# ML estimates for known or invented materials (not first-principles results)

[ML-r²SCAN] tetragonal BaGa2N4Zn2 in P4_2/m, No. 84: ε_∞ = 6.48
[ML-r2SCAN+U and HSE06] cubic MnMo2O15V3 in Fm-3m, No. 225: ε_∞ = 4.14
[ML-HSE06] orthorhombic Au2BaO16S4 in Fddd, No. 70: ε_∞ = 2.81
[ML-r²SCAN] Ca4Sc6O12Te in I-43m: ε_elec from r2SCAN = 4.23
[ML-r2SCAN and r2SCAN+rVV10] tetragonal B3CsS5 in P4/mmm, No. 123: ε_∞ = 3.89
[ML-r2SCAN and PBEsol+U] triclinic RuS4Sc in P1, No. 1: ε_∞ = 16.2
[ML-r²SCAN] Sr2GaSbN4 in P-3m1: ε_elec from r2SCAN = 6.70
[ML-HSE06] Np3Cr2Sn5Cl15F14 in P4bm: ε_∞ = 3.10